Surrogate-model predictions

| crystal | system | functional | remark | transition level above valence band (-1/-2) [eV] |
|---|---|---|---|---|
| 2H-MoS2 | W replacing a Mo atom beside Ti at a Mo site | estimated HSE06 | shallow levels aren't counted | 0.66 |